Output of a DFT surrogate:

[ML-r²SCAN] (11-21) hexagonal MgNi3Rh3P4 surface (space group P-6m2): work function φ = 4.74 eV
[ML-r²SCAN] (102) tetragonal Mn3Ni2Ag surface (space group P4/mmm): work function φ = 4.21 eV